| Formula | Symmetry | Theory | Phonon-limited resistivity at 300 K [μΩ cm] |
|---|---|---|---|
| TiAlP2 | Pnma | ML-r²SCAN | 40.1 |
| GaGe3SbSe3 | Cmmm, #65 | ML-r²SCAN | 50 |
| La4Si3Ni2Ge3 | I4/m, #87 | ML-r²SCAN | 83 |
| Ba6RhPt | P-3m1, #164 | ML-PBEsol + spin-orbit coupling | 53 |
| Ba3Sr9Al2C6N2 | Cmcm, #63 | ML-r²SCAN | 98 |
| CaHo4N4 | P2/m | ML-GGA-PBEsol | 23.9 |
| ZnGaFe3Si3Rh8 | P222_1, #17 | ML-r²SCAN | 20.3 |
| Hf5Th2Zr5As5P5 | Cm, #8 | ML-r²SCAN | 37.5 |
| Y4Hf4InN7 | P-42m, #111 | ML-r²SCAN | 28.7 |
| LaYSi2 | Amm2, #38 | ML-GGA-PBEsol | 42.8 |
| GdIr3B2 | P6/mmm, #191 | ML-GGA-PBEsol | 43.1 |
| C15 yttrium dialuminide | - | ML-r²SCAN | 29.1 |
| Zr2SiC | P6_3/mmc, #194 | ML-PBEsol + spin-orbit coupling | 22.9 |
| WBi5 | P4/mmm, #123 | ML-r²SCAN | 58 |
| Er2CTe | R-3m | ML-GGA-PBEsol | 50 |
| SrGaSn5 | Cmc2_1, #36 | ML-r²SCAN | 56 |